Task: estimate the ML-r²SCAN+rVV10 result for Li2PtI6 (lithium platinum iodide) (No. 148).
Answer: valence-band hole effective mass 1.47 m_e

Task: estimate the ML-r²SCAN+U result for CsCrMo2O8 (cesium chromium molybdenum oxide) (No. 164).
Answer: valence-band hole effective mass 5.2 m_e

Task: estimate the ML-r²SCAN+rVV10 result for TaMoO4 (Pm).
Answer: valence-band hole effective mass 3.4 m_e

Task: estimate the ML-r²SCAN+U result for RbNi2CoO6 (C2/m).
Answer: valence-band hole effective mass 4.2 m_e

Q: What does ML-r²SCAN+rVV10 give for In2SiTe3 (No. 1)?
A: The valence-band hole effective mass is 0.40 m_e.

Q: What does ML-DFT-r2SCAN give for BiInTa2O8 (bismuth indium tantalum oxide) (No. 13)?
A: The valence-band hole effective mass is 1.91 m_e.

Q: What does ML-DFT-r2SCAN give for Be2Cd4Hg3Te3O18 (No. 146)?
A: The valence-band hole effective mass is 5.2 m_e.

Q: What does ML-HSE06 with spin-orbit coupling where it matters, averaged at 300 K give for Sn2Se3 (tin selenide) (No. 1) (carriers: holes)?
A: The average hole effective mass (HSE06) is 0.59 m_e.

Task: estimate the ML-r²SCAN+U result for Al3Ni2Ge2W4O22 (No. 20).
Answer: valence-band hole effective mass 9.5 m_e

Q: What does ML-r²SCAN+rVV10 give for ScTlSe3 (P3m1)?
A: The valence-band hole effective mass is 0.70 m_e.

Q: What does ML-DFT-r2SCAN give for La2GaB4Rh2O13 (No. 148)?
A: The valence-band hole effective mass is 10.1 m_e.

Task: estimate the ML-r²SCAN+rVV10 result for C6H4Br4GaNSTe (No. 2).
Answer: valence-band hole effective mass 4.1 m_e